Predictions of a model fitted to DFT for real and hypothetical materials (not calculations):

- NaIn3O7 (C2/m), (201) surface: ML-RPBE Ead of H using RPBE -1.20 eV
- CuPd5Ni4 (P4/mmm): ML-DFT-r2SCAN plasma frequency ωp 5.98 eV
- CaTaO2N (calcium tantalum oxynitride) (P21/c), substitutional F impurity at the O site: ML-DFT-HSE06 (remark: further charges may be stable) ε(+/0) − Ev 2.62 eV
- HgBa2ZnTe4 (P-4m2), (112) surface: an ML model of the study of adsorption in HSE06+D4 (starting from r²SCAN+rVV10's structures) sulfur adsorption energy E_ads at the HSE06-D4 level -0.03 eV